These calculated values have been blurred a little, so none is exact

According to approximate HSE06, the Mg-on-Al substitution adjacent to a single N atom replacing O in θ-Al2O3 (C2/m) has a thermodynamic +2/+1 level above the valence band of 0.74 eV.